Al4Fe2Ge3O15 (Cmc21, no. 36) | ML-r²SCAN shifted to the HSE06 gap | optical constant n at 589 nm 1.85
VMo2Si (Ama2, no. 40) | ML-DFT-r2SCAN | opaque-surface solar absorptance α_sol 37.9 %
sodium metaniobate (Cmc21, no. 36) | ML-r²SCANh, of the electrons alone, at long wavelengths | birefringence 0.133
CdNb2O(P4O13)(P2O7) (C2/m, no. 12), (1 1 0) facet | ML-DFT-r2SCAN | predicted surface bandgap E_g 1.57 eV
ordered MgS0.5Se0.5 (Cm, no. 8) | ML-r²SCAN+rVV10 shifted to the HSE06 gap | direct-transition absorption coefficient α(589 nm) 0.0 per μm
Na2BiF5 (P212121, no. 19) | ML-DFT-r2SCAN | pressure derivative of the band gap -9 meV/GPa
Pt2Ga2Te5 (C2/m, no. 12) | ML-r²SCAN+rVV10 | ratio of bulk modulus to shear modulus 1.91
AgRhO3 (P-1, no. 2) | ML-r²SCAN+U | Poisson coefficient 0.367